Estimates, from a fitted model

Columns: ML-estimated electrical resistivity [μΩ cm]; ML-estimated highest zone-center phonon frequency [cm⁻¹]
Bi2 Na1 (Fd-3m) | 34, 128
P3 W2 | 90, 503
CePtIn2.1Zn1.9 | 36, 210
Ni4 O1 Pd2 (Fd-3m) | 28, 395
ZnSn | 12, 151
Ba2 Sc1 | 110, 136
Nb1 P2 | 66, 453
Fe1 Ni7 | 6.8, 302
LaAu3Ge7 | 90, 227
Mn3Zn | 90, 267
La10Mn3Sn8 | 240, 174
As2 Ca1 Cr2 | 51, 278
AlCu3 | 5.1, 301
Pd1 Rh1 Sb1 | 56, 226
O2 Pd1 Pr1 | 37, 576
PrN0.79Ge1.21 | 90, 472
LuOs3Sb2 | 140, 236